Values estimated by a neural network for real and hypothetical materials.

Nb7Cr7GeAs (space group P4/m) by ML-r2SCAN -> shear modulus 91 GPa
lanthanum (space group P6_3/mmc), isolated Si impurity by ML-r2SCAN -> heat of solution from its element -1.0 eV
As37Se51S12 glass by an ML model of a learned potential -> density 4.0 g/cm³
vanadium monotelluride (space group P-6m2), (11-22) slab by ML-RPBE -> adsorption energy of OH by RPBE -1.1 eV
RuAl(110)/Ta-terminated Ta2N(10−11) interface by ML-r2SCAN+rVV10 (remark: this method failed a lab check) -> work of separation 4.7 J/m²
CdZnTe2(112) [P-4m2] [zincblende (110)] with a Li2Se(111) [Fm-3m] overlayer by ML-r2SCAN+rVV10 with HSE06 band edges -> valence offset (film less substrate) -0.4 eV
amorphous Sm0.5Ti0.5O1.07N0.46 on GaN by ML-r2SCAN with hybrid band edges (remark: a learned potential made the glass; this method failed a lab check; 4f levels left out) -> electron barrier 0.7 eV
B9Se91 glass by ML-r2SCAN+rVV10 (remark: a learned potential made the glass) -> density 4.0 g/cm³
Ga11Ge12Sb18Se59 glass by ML-r2SCAN+D3 (remark: a learned potential made the glass) -> predicted gap without tail states 1.7 eV
HfSe2 monolayer/TaN(110) interface by ML-r2SCAN+rVV10 -> unrelaxed work of separation 1.6 J/m²
PbHf0.25Ti0.75O3/LaAl0.75Y0.25O3 on SrTiO3(001) by an ML model of a dielectric-dependent hybrid with spin–orbit coupling (remark: this method failed a lab check) -> hole barrier from the first layer into the second 1.1 eV
InGa7N8 (space group Cm), Eu on In's site by ML-HSE06 (remark: further charges may be stable) -> transition level above valence band (0/-1) 2.4 eV
AgInSe2(101) [I-42d] with a MgBr2(0001) [P-3m1] overlayer by ML-r2SCAN+rVV10 with HSE06 band edges -> valence offset (film less substrate) -2.1 eV
MnCo5 (space group Cmmm) by ML-r2SCAN -> bulk modulus 184 GPa
ZnInSb2 (space group I-42d), (100) slab by ML-r2SCAN+rVV10 -> surface energy 0.5 J/m2
Mn5Mg4Ga (space group P4/mmm) by ML-r2SCAN -> bulk modulus 61 GPa
ScV5O14 (space group P4/n) by an ML model of a calculation of effective masses (r2SCAN on HSE06's structure, without spin-orbit coupling) -> mean hole mass 4 mₑ
AgCl(100) [Fm-3m] with a GeTe(100) [Fm-3m] overlayer by ML-r2SCAN+rVV10 with HSE06 band edges -> valence offset (film less substrate) 1.4 eV
BaV2Ta2O9 (space group I4/mmm) by ML-r2SCAN -> electronic permittivity by r2SCAN 5.9
gallium sesquisulfide (space group Cc), Rh at the Ga position by ML-r2SCAN with HSE06 band edges (remark: further charges may be stable) -> transition level above valence band (0/-1) 1.5 eV
Sc3Zr2Ir (space group P-3m1) by ML-r2SCAN -> shear modulus 39 GPa
Sc5Si2Sb2 (space group Cmce) by ML-r2SCAN+rVV10 -> plasma frequency 1.8 eV
C6H18Mg10O2 (space group P21/c) by ML-r2SCAN+rVV10 -> bulk modulus 30 GPa
YRhAu (space group C2/m) by ML-r2SCAN -> predicted band gap 0.0 eV